# Estimates from a network trained on simulations for known or invented materials

We ran ML-r2SCAN+rVV10 on VTc(100) [Pm-3m] deposited on ZrN(100) [Fm-3m] (remark: this method failed a lab check) and found that its interface separation energy is 4.4 J/m². We ran ML-HSE on Al4 K1 Na3 O16 Si4 (No. 173) and found that its predicted band gap is 6.3 eV. When the junction between Al0.625Ga0.375As0.5Sb0.5 and GaAs0.5625Sb0.4375 grown on InP(001) is calculated with ML-HSE06+SOC (remark: this method failed a lab check), the VBO (Al0.625Ga0.375As0.5Sb0.5 relative to GaAs0.5625Sb0.4375) is -0.3 eV. When the (031) face of Al1 Ni1 Zn2 (No. 6) is calculated with ML-r²SCAN, the electron work function is 4.5 eV. When the CdS(000-1)/HfGe2 interface is calculated with ML-r²SCAN, the interface energy is -0.8 J/m². When Li3Mg2Cr3Si4O16 (C2/m) is calculated with ML-r2SCAN+U, the bulk modulus K is 143 GPa. When In5P3S3 (Pmm2) is calculated with ML-r2SCAN+rVV10, the conduction-band effective mass is 0.16 m_e. When Sc0.71Bi0.29O1.5 glass is calculated with ML-r2SCAN with HSE06's shift (remark: a learned potential made the glass; this method failed a lab check), the predicted Tauc-plot optical bandgap is 3.7 eV.